Estimates, from a fitted model

Columns: ML-estimated low-frequency dielectric constant; ML-estimated compression modulus [GPa]
O9Sb2Zn4: 12.2, 160
SiP2S3Br8: 5.5, 11
Ni0.7Pb0.3F2: 7.9, 80
KTa0.8Nb0.2O3: 374, 160
NdTaTi0.8Sn0.2O6: 38.4, 150
CaNa2O2: 10.3, 72
Cl2H8O5S2: 4.70, 13
F4Se: 7.0, 11
Na2Zn2S3O12: 7.4, 52
As6CaCoLi2O16: 8.1, 65
Ca3LaNb3O12 [R-3]: 33.5, 130
Ge3O10Sr4: 10.7, 100
Ba0.1Ca3Lu2Zn4.9O11: 13.2, 120
Li2MgO4Zr: 15.8, 110
LiCa3SbO6 [R-3c]: 14.4, 100
SrTaSO2: 24.3, 120